These calculated values have been blurred a little, so none is exact

According to approximate HSE06, F substituting for O complexed with Ga substituting for Mg in magnesium oxide has a transition level above valence band (+2/0) of 4.87 eV.
According to approximate HSE06, Ge substituting for Al complexed with Zr substituting for Al in aluminum nitride (remark: the host may rearrange around Ge_Al–Zr_Al(-2)) has a transition level above valence band (-1/-2) of 5 eV.
At the approximate HSE06 level, Si substituting for Al complexed with Ti substituting for Al in alpha-alumina shows a transition level above valence band (-3/-4) of 7.72 eV.
At the approximate HSE06 level, N substituting for O complexed with Sr substituting for Hf in ordered Hf<sub>0.5</sub>Zr<sub>0.5</sub>O<sub>2</sub> (No. 7) (ordered alloy phase) shows a transition level above valence band (-1/-3) of 2.64 eV.
At the approximate HSE06 level, C on O's site next to Mg on Hf's site in monoclinic HfO2 (P21/c) (remark: the host may rearrange around C_O–Mg_Hf(+4); C_O–Mg_Hf(+4) may not be converged; the host may rearrange around C_O(+6); C_O(+6) may not be converged) shows a binding energy (positive if they attract) (C_O(+6) + Mg_Hf(-2) → C_O–Mg_Hf(+4)) of 4.38 eV.
According to approximate HSE06, P on Ge's site next to P on Ge's site in diamond-cubic Ge (Fd-3m) has a binding energy (positive if they attract) (between neutral defects) of 0.62 eV.
At the approximate r2SCAN level, V<sub>Be</sub>-mediated Na<sub>Be</sub> diffusion in beryllium oxide (No. 186) (wurtzite, q=-3) (remark: The guest and the vacancy have formal charges of one sign, so they may repel, and be kept together only by the definition) shows a migration barrier (within the (0 0 1) plane) of 2 eV.
According to approximate HSE06, Al on Si's site next to Cl on C's site in 4H-SiC (P63mc) has a binding energy (positive if they attract) (Fermi level at the valence band's top) of 1.89 eV.
According to approximate HSE06, C on Ga's site next to Fe on Ga's site in wurtzite GaN (P63mc) has a transition level above valence band (+2/+1) of 0.2 eV.
At the approximate HSE06 level, C on Si's site next to interstitial Co in diamond cubic Si (Fd-3m) shows a binding energy (positive if they attract) (C_Si(0) + Co_i(0) → C_Si–Co_i(0)) of 0.29 eV.
According to approximate HSE06, Hf substituting for Si complexed with a Si vacancy in low quartz (silica) (remark: Hf_Si–v_Si(-4) can rearrange into a lower defect; Hf_Si–v_Si(-4) has rearranged away from the named sites; Hf_Si–v_Si(-4) may not be converged; Hf_Si–v_Si can rearrange into a lower defect; v_Si(-4) may not be converged) has a binding energy (positive if they attract) (Hf_Si(0) + v_Si(-4) → Hf_Si–v_Si(-4)) of 2.04 eV.
At the approximate HSE06 level, Ga substituting for Ge complexed with Si substituting for Ge in tetragonal germanium dioxide shows a transition level above valence band (0/-1) of 0.32 eV.
At the approximate HSE06 level, Zr substituting for In complexed with Zr substituting for In in cubic indium oxide shows a binding energy (positive if they attract) (Fermi level at mid-gap) of 0.21 eV.
At the approximate HSE06 level, a Zn-on-Ga antisite defect in IGZO (No. 10) (ordered alloy phase) shows a transition level above valence band (0/-1) of 0.77 eV.
According to approximate HSE06, Al substituting for Zr complexed with Ge substituting for Zr in monoclinic zirconia has a binding energy (positive if they attract) (Al_Zr(0) + Ge_Zr(0) → Al_Zr–Ge_Zr(0)) of 1.09 eV.
According to approximate HSE06, V<sub>As</sub>-mediated Se<sub>As</sub> diffusion in aluminum arsenide (q=+2) (remark: The guest and the vacancy have formal charges of one sign, so they may repel, and be kept together only by the definition) has a migration barrier (in all three dimensions) of 2.47 eV.